Estimated by a model fitted to DFT

surrogate r²SCAN run on wurtzite ZnO, N interstitial migration, q=-1 finished: migration barrier = 1.58 eV
ML-r²SCAN run on rhombohedral YOF, Hf interstitial migration, q=+1 finished: migration barrier = 1.92 eV
ML-HSE run on rutile TiO2, (N_i + C_O) complex (remark: shallow levels aren't counted) finished: transition level ε(7+/5+) measured down from the CBM = 2 eV
ML-predicted HSE run on ferroelectric orthorhombic HfO2, (O_i + Lu_Hf) complex finished: Eb ((Lu_Hf–O_i)[2+] formed from Lu_Hf[0] + O_i[2+], energy released on pairing) = 0.67 eV